Learned estimates of DFT results for real and hypothetical materials (not first-principles results).

glassy Si0.724N0.276:H (42 at.% H, mass density 2.215 g cm⁻³) / ML-r2SCAN+rVV10 (remark: a learned potential made the glass) / energy of formation: -0.2 eV/atom
glassy Si-Ag-Se-Ge (31 at.% Ag, 15 at.% Se and 14 at.% Ge, balance Si) / ML-r2SCAN+rVV10 (remark: a learned potential made the glass) / energy of formation: 0.1 eV/atom
glassy La-P-Te (26 at.% P and 23 at.% Te, balance La) / ML-r2SCAN+rVV10 (remark: a learned potential made the glass) / energy of formation: -1.4 eV/atom
amorphous Ni63W19Cu18 / ML-DFT (r2SCAN) (remark: a learned potential made the glass) / energy of formation: 0.1 eV/atom